ML-HSE06 predicts that an interstitial H atom in cubic Ag3AuSe2 (space group I4_132) (remark: further charges may be stable) has an E(0/+) - E_VBM of 0.89 eV.
ML-DD-RSH-CAM gives F replacing O in orthorhombic SrZnO2 (space group Cmcm) (remark: further charges may be stable) an E(0/+) - E_VBM of 5.16 eV.
ML-r2SCAN with HSE06 band edges gives a Na antisite on the Si site in monoclinic Na9AcSi4S12 (space group C2) (remark: further charges may be stable) an E(0/+) - E_VBM of 1.04 eV.
ML-r2SCAN with HSE06 band edges gives a Sn antisite on the Mg site in tetragonal MgSnAs2 (space group I-42d) (remark: further charges may be stable) an E(0/+) - E_VBM of 1.22 eV.
ML-HSE06 predicts that Mn replacing Mg in tetragonal Ag2MgSnS4 (space group I-42m) (remark: further charges may be stable) has an E(0/+) - E_VBM of 0.01 eV.
ML-HSE06 gives a Se antisite on the Al site in orthorhombic Al2Se3 (space group Pnma) (remark: further charges may be stable) an E(0/+) - E_VBM of 0.80 eV.
ML-HSE06 gives B on S's site in Ba2MgB2S6 (space group C2/m) (remark: further charges may be stable) an E(0/+) - E_VBM of 1.76 eV.
ML-r2SCAN with HSE06 band edges predicts that interstitial H in GaPO4 (space group P3121) (remark: further charges may be stable) has an E(0/+) - E_VBM of 4.75 eV.
ML-r2SCAN with HSE06 band edges gives Ta replacing Hf in monoclinic LiAlHf2N4 (space group Pc) (remark: further charges may be stable) an E(0/+) - E_VBM of 3.25 eV.
ML-HSE06 predicts that Tm replacing Ca in orthorhombic CaRh2O4 (space group Cmcm) (remark: further charges may be stable; 4f levels left out) has an E(0/+) - E_VBM of 2.22 eV.
ML-HSE06 predicts that an interstitial H atom in triclinic PtSi3As2 (space group P1) (remark: further charges may be stable) has an E(0/+) - E_VBM of 0.69 eV.
ML-HSE06 gives F replacing Se in monoclinic ordered AgInSe1.5S0.5 (space group C2) (remark: further charges may be stable) an E(0/+) - E_VBM of 1.15 eV.
ML-DD-RSH-CAM predicts that a vacant I site in orthorhombic Mg8Al5N10I (space group Imma) (remark: further charges may be stable) has an E(0/+) - E_VBM of 3.38 eV.
ML-r2SCAN with HSE06 band edges gives In replacing Cd in monoclinic CdSiAsP (space group Cc) (remark: further charges may be stable) an E(0/+) - E_VBM of 1.79 eV.
ML-HSE06 gives a Ca antisite on the Na site in triclinic NaLiCaMgP2 (space group P-1) (remark: further charges may be stable) an E(0/+) - E_VBM of 2.06 eV.
ML-r2SCAN with HSE06 band edges predicts that C on S's site in BiGa2S4 (space group P4/nnc) (remark: further charges may be stable) has an E(0/+) - E_VBM of 0.99 eV.
ML-DD-RSH-CAM gives a vacant O site in monoclinic CaMg5O6 (space group C2/m) (remark: further charges may be stable) an E(0/+) - E_VBM of 5.22 eV.
ML-r2SCAN with HSE06 band edges predicts that a vacant Se site in orthorhombic BaIn2Se6 (space group Cmce) (remark: further charges may be stable) has an E(0/+) - E_VBM of 0.29 eV.
ML-r2SCAN+rVV10 with HSE06 band edges predicts that Ti replacing Te in hexagonal Sc2Te2Se (space group P6_3/mmc) (remark: further charges may be stable) has an E(0/+) - E_VBM of 0.47 eV.
ML-HSE06 predicts that a vacant F site in cubic Na6MgF8 (space group Fm-3m) (remark: further charges may be stable) has an E(0/+) - E_VBM of 6.90 eV.
ML-HSE06 gives P on Sn's site in MgIn2SnAs4 (space group I-42m) (remark: further charges may be stable) an E(0/+) - E_VBM of 0.94 eV.
ML-PBE0 predicts that O vacancy in Sc2O3 (space group Ia-3) (remark: further charges may be stable) has an E(0/+) - E_VBM of 4.55 eV.
ML-r2SCAN with HSE06 band edges gives Pt on Zn's site in Zn2SnO4 (space group Imma) (remark: further charges may be stable) an E(0/+) - E_VBM of 2.36 eV.
ML-r2SCAN with HSE06 band edges gives a vacant O site in hexagonal Y2O2S (space group P6_3/mmc) (remark: further charges may be stable) an E(0/+) - E_VBM of 2.75 eV.